Machine-learning estimates, not calculations

- HfO2 (Pca21), vacancy of Hf next to interstitial vanadium (V, which isn't a vacancy): surrogate HSE06 (remark: shallow levels aren't counted) transition level above valence band (+3/+2) 0.78 eV
- wurtzite AlN (P63mc), nickel interstitial paired with a substitutional tantalum impurity at the aluminum site: ML-estimated HSE06 (remark: shallow levels aren't counted) transition level above valence band (+1/0) 4.22 eV
- monoclinic O2Zr, zirconium-site vacancy paired with a substitutional lithium impurity at the zirconium site: ML-HSE06 (remark: shallow levels aren't counted) transition level above valence band (0/-1) 1.03 eV
- 4H-SiC (P63mc), Mg on Si's site next to Zr on C's site: surrogate HSE06 (remark: shallow levels aren't counted) transition level above valence band (+1/0) 0.94 eV
- quartz (O2Si) (P3221), fluorine interstitial paired with a substitutional zinc impurity at the silicon site: estimated HSE06 (remark: shallow levels aren't counted) transition level above valence band (-2/-3) 4.24 eV
- Si-I, iron interstitial paired with the beryllium interstitial: ML-estimated HSE06 (remark: shallow levels aren't counted) transition level above valence band (+2/+1) 0.02 eV